Surrogate-model predictions

According to ML-predicted DFT (r2SCAN), Fe_i migration in wurtzite BeO (q=+3) has a migration barrier of 1.7 eV.
According to ML-predicted hybrid DFT (HSE06), a complex of N replacing O and Li replacing Hf in ordered Hf0.5Zr0.5O2 (space group Pc, #7) (an ordered alloy) (remark: shallow levels aren't counted) has a transition level below conduction band (+2/+1) of 3.83 eV.
At the ML-predicted hybrid DFT (HSE06) level, a complex of a missing Hf atom and Ba replacing Hf in hafnium oxide (HfO2) (space group Pca21, #29) shows a binding energy (positive if they attract) (Fermi level at mid-gap) of -0.35 eV.
At the ML-predicted hybrid DFT (HSE06) level, As on Si's site next to Zn on Si's site in alpha-quartz SiO2 (space group P3221) shows a binding energy (positive if they attract) (As_Si(+1) + Zn_Si(0) → As_Si–Zn_Si(+1)) of 0.67 eV.
At the ML-predicted hybrid DFT (HSE06) level, a complex of Sc replacing C and Be replacing Si in 4H-SiC shows a binding energy (positive if they attract) (Be_Si(-1) + Sc_C(+2) → Be_Si–Sc_C(+1)) of 3.41 eV.
At the ML-hybrid DFT (HSE06) level, a complex of In replacing Al and Br replacing O in theta-Al2O3 (space group C2/m, #12) shows a binding energy (positive if they attract) (Br_O(+1) + In_Al(0) → Br_O–In_Al(+1)) of 0.14 eV.
According to surrogate hybrid DFT (HSE06), Lu on Ga's site next to interstitial Li in zinc-blende GaP (space group F-43m) has a binding energy (positive if they attract) (between neutral defects) of 0.12 eV.
At the surrogate hybrid DFT (HSE06) level, a vacancy of Ge next to interstitial Cu in alpha-quartz GeO2 (space group P3121) shows a binding energy (positive if they attract) (v_Ge(-4) + Cu_i(+1) → v_Ge–Cu_i(-3)) of 4.73 eV.
According to ML-hybrid DFT (HSE06), As on In's site next to B on In's site in zinc-blende InP (space group F-43m) (remark: shallow levels aren't counted) has a transition level above valence band (+2/+1) of 0.58 eV.
At the estimated hybrid DFT (HSE06) level, Fe on Cd's site next to P on Te's site in zinc-blende CdTe (space group F-43m) (remark: shallow levels aren't counted) shows a transition level below conduction band (0/-1) of 1.09 eV.
At the estimated hybrid DFT (HSE06) level, a complex of the K interstitial and C replacing B in h-BN (space group P63/mmc, #194) shows a binding energy (positive if they attract) (C_B(0) + K_i(0) → C_B–K_i(0)) of 2.03 eV.
At the ML-hybrid DFT (HSE06) level, a complex of the F interstitial and Sn replacing Zr in monoclinic ZrO2 shows a binding energy (positive if they attract) (Fermi level at the host's own trapped hole's level) of -0.03 eV.
At the surrogate hybrid DFT (HSE06) level, Na on Ga's site next to interstitial H in β-Ga2O3 (space group C2/m) shows a binding energy (positive if they attract) (Fermi level at the host's own trapped hole's level) of 0.5 eV.
According to ML-predicted hybrid DFT (HSE06), a complex of the N self-interstitial and Sc replacing Ga in gallium nitride (GaN) (remark: shallow levels aren't counted) has a transition level above valence band (+2/+1) of 0.4 eV.
At the estimated hybrid DFT (HSE06) level, a complex of Mn replacing Si and Al replacing Zr in zircon (ZrSiO4) (remark: shallow levels aren't counted) shows a transition level above valence band (+1/0) of 0.91 eV.
At the estimated hybrid DFT (HSE06) level, a complex of Se replacing As and Ge replacing Ga in gallium arsenide (GaAs) shows a binding energy (positive if they attract) (Ge_Ga(+1) + Se_As(+1) + 2 e⁻ → Ge_Ga–Se_As(0)) of 0.07 eV.
According to estimated DFT (r2SCAN), Cd migration by the vacancy mechanism in BAs (space group F-43m) (zinc-blende, on B's site, paired with a vacancy of B, charge +2) has a migration barrier of 3.51 eV.
At the ML-estimated hybrid DFT (HSE06) level, a complex of the Li interstitial and the Cr interstitial in Si shows a binding energy (positive if they attract) (Fermi level at mid-gap) of -0.17 eV.
At the ML-estimated hybrid DFT (HSE06) level, a complex of P replacing O and N replacing O in c-In2O3 shows a binding energy (positive if they attract) (N_O(-1) + P_O(+1) → N_O–P_O(0)) of 1.75 eV.
At the surrogate hybrid DFT (HSE06) level, a complex of a missing N atom and As replacing N in aluminum nitride (AlN) shows a binding energy (positive if they attract) (As_N(0) + v_N(-2) → As_N–v_N(-2)) of 1.26 eV.
According to ML-estimated hybrid DFT (HSE06), Ca on Ge's site next to Zn on Ge's site in diamond-cubic Ge (space group Fd-3m) (remark: shallow levels aren't counted) has a transition level above valence band (0/-1) of 0.09 eV.
According to ML-estimated hybrid DFT (HSE06), Sn on Ge's site next to interstitial Ni in zinc-blende SiGe (space group F-43m) (an ordered alloy) has a binding energy (positive if they attract) (Fermi level at the valence band's top) of 0.06 eV.
At the estimated hybrid DFT (HSE06) level, a complex of the N interstitial and Mg replacing Zn in zinc oxide (ZnO) shows a binding energy (positive if they attract) (Mg_Zn(0) + N_i(+1) → Mg_Zn–N_i(+1)) of 0.17 eV.